{"compound": "amorphous Sr₀.₄₃Y₀.₄Si₀.₁₅Ti₀.₀₂O₁.₃₇", "method": "ML-HSE", "remark": "a learned potential made the glass", "estimated gap with tail states [eV]": 4.7}
{"compound": "Rb₃Na₃TeSe₅", "space_group": "Pnma", "method": "ML-r²SCAN+rVV10", "hole mass [m_e]": 3.0}